Estimates from a network trained on simulations

ML-r2SCAN with HSE06 band edges run on Ni2In/gallium phosphide (001) interface (remark: this method failed a lab check) finished: ΦBn = 1.27 eV
ML-r2SCAN with HSE06 band edges run on Mg3La on AlGaN2(000-1) (remark: this method failed a lab check) finished: ΦBn = 1.48 eV
ML-r2SCAN with HSE06 band edges run on La2Sn5 on diamond(111) (remark: this method failed a lab check) finished: ΦBn = 4.07 eV
ML-r2SCAN with HSE06 band edges run on Cu3Se2/H-terminated diamond(111) interface (remark: this method failed a lab check) finished: ΦBn = 4.80 eV